Crystal; Method; Grain-boundary segregation free energy ΔG_seg [eV]
Pd host with Rh solute at T = 600 K; ML-r2SCAN; -0.11
Pt host with Hg solute at T = 600 K; ML-r2SCAN; -0.34
Ag host with Ba solute at T = 500 K; ML-r2SCAN; -1.41
Cl in Ag at 600 K; ML-r2SCAN; -0.49
Ir in Al at 400 K; ML-r2SCAN; -0.63
W host with Fe solute at T = 650 K; ML-r2SCAN; -0.91
Cu host with Tc solute at T = 550 K; ML-r2SCAN; -0.30
Al host with Pd solute at T = 900 K; ML-r2SCAN; -0.36
Al host with Mn solute at T = 800 K; ML-r2SCAN; -0.09
Ir host with Cd solute at T = 900 K; ML-r2SCAN; -0.78
Cu host with Sn solute at T = 450 K; ML-r2SCAN; -0.63
Al host with In solute at T = 400 K; ML-r2SCAN; -0.52
Al host with Zn solute at T = 700 K; ML-r2SCAN; -0.16
Pd host with S solute at T = 550 K; ML-r2SCAN; -1.10
Ta host with Li solute at T = 800 K; ML-r2SCAN; -0.89
Pd host with Si solute at T = 450 K; ML-r2SCAN; -0.95
H in Cu at 750 K; ML-r2SCAN; -0.20
Au host with F solute at T = 450 K; ML-r2SCAN; -0.49
Ru host with Rh solute at T = 450 K; ML-r2SCAN; -0.19
Cu host with As solute at T = 750 K; ML-r2SCAN; -0.59
Cu host with In solute at T = 500 K; ML-r2SCAN; -0.56
Te in Al at 550 K; ML-r2SCAN; -1.09
Rh host with Co solute at T = 400 K; ML-r2SCAN; -0.18
Ag host with In solute at T = 700 K; ML-r2SCAN; -0.12
magnesium in hexagonal close-packed cobalt at 500 K; ML-r2SCAN; -0.47
Pd in Ta at 550 K; ML-r2SCAN; -0.54
Ga in Ti at 600 K; ML-r2SCAN; -0.25
Mg in Pt at 650 K; ML-r2SCAN; 0.04
Rh host with La solute at T = 600 K; ML-r2SCAN; -1.81
Hg in Mo at 700 K; ML-r2SCAN; -1.26
Rh host with Ta solute at T = 600 K; ML-r2SCAN; -0.19
Ag host with H solute at T = 900 K; ML-r2SCAN; 0.01